According to ML-DFT (r2SCAN), K3Ba2NaO4 (potassium barium sodium oxide) [I4/mmm, #139] has an ε_inf of 3.3.
At the ML-DFT (r2SCAN) level, KLiGe2 [I-42d] shows an ion-clamped dielectric constant (r²SCAN) of 10.
At the ML-hybrid DFT (HSE06) level, Ba3BiAs [P21/c] shows an estimated electronic band gap of 1.0 eV.
According to ML-DFT (r2SCAN), a neutral Ge vacancy in Rh6GeS2 [C2/m] (Ge-rich) has a formation energy E_f of 2.8 eV.